Properties predicted by machine learning for real and hypothetical materials.

With ML-r²SCAN with hybrid band edges, we obtain for the GaN–amorphous Ga₀.₈Y₀.₂O₁.₅ interface (remark: a learned potential made the glass; this method failed a lab check) a conduction band offset ΔE_c (positive if lower in GaN) of 0.6 eV.

Calculations on amorphous Hf37Fe33Zr30 oxide with ML-r²SCAN+rVV10 (remark: a learned potential made the glass) yield a tensile modulus of 128 GPa.

Calculations on the (110) surface of Al2PbAs2 (Cmmm) with an ML model of the study of adsorption in HSE06 (starting from r²SCAN's structures) yield an E_ads(O) from HSE06 of -0.5 eV.

Calculations on monolayer arsenene supported on Au(110) with ML-r²SCAN+rVV10 with HSE06 band edges (remark: this method failed a lab check) yield an n-type SBH of 0.6 eV.

Calculations on monoclinic AlGeSe (1 0 0) (P2/m) with ML-r²SCAN+rVV10 yield an ionization potential of 4.8 eV.

With ML-HSE06 hybrid DFT, we obtain for langasite-type CNGS an estimated energy gap of 5.4 eV.

With ML-r²SCAN+rVV10, we obtain for MgAu(110) [Pm3̄m] on a Ta₃N₅(001) [Cmcm] substrate (remark: this method failed a lab check) a work of separation (WoS) of 1.7 J/m2.

With ML-r2SCAN meta-GGA, we obtain for orthorhombic ScAl₂InAg₄O₈ (Pbcn) (remark: without LO-TO splitting) a top zone-centre optical mode of 745 cm-1.

With ML-r2SCAN meta-GGA, we obtain for amorphous Zr₀.₇N₀.₁₇W₀.₀₉Ta₀.₀₄ (remark: a learned potential made the glass) a mass density (ρ) of 7.8 g/cm^3.

Calculations on orthorhombic CsKCuPO₄ (P2₁2₁2₁) with ML-HSE06 hybrid DFT yield an estimated energy gap of 4.5 eV.

Calculations on AlGaN₂(0001̄) covered by PdSi with ML-r²SCAN with HSE06 band edges (remark: this method failed a lab check) yield an n-type SBH of 1.9 eV.

With ML-RPBE, we obtain for cubic Co₂ReGa (1 1 0) (Fm3̄m) a DFT (RPBE) adsorption energy for H* of -0.6 eV.

With ML-r2SCAN meta-GGA, we obtain for hexagonal Y₃IrAl₃Sn₂ (P6̄2m) a bulk modulus of 89 GPa.

Calculations on rhombohedral Mg₄Te₃S (R3m) with ML-HSE06 hybrid DFT yield an electronic dielectric constant of 4.7.

Calculations on ZnTe(110) covered by Hf₅Ga₃ with ML-r2SCAN meta-GGA yield an energy per unit interface area of 0.6 J/m2.

With an ML model of the study of a defect (r²SCAN+rVV10, against HSE06's band edges), we obtain for Beᵢ in trigonal Li₂Sr₂Sn₂Te₅ (P3̄m1) (remark: further charges may be stable) a mid-gap defect formation energy in the most favourable chemical-potential limit of 2.0 eV.